Formula	Space group	Method	Result
RhIr2Te4	Fd-3m	ML-DFT (r2SCAN)	R(633 nm) 45.0 %
MgCuSi2	Cmcm	ML-DFT (r2SCAN)	imaginary part of the interband dielectric function at 2 eV 20.7
Na2Ag2NpSe4	P-1	ML-r2SCAN+rVV10	heat of formation with spin-orbit effects included -1.08 eV per atom
YZnAs2	Cmcm	ML-DFT (r2SCAN)	elastic stiffness C33 143 GPa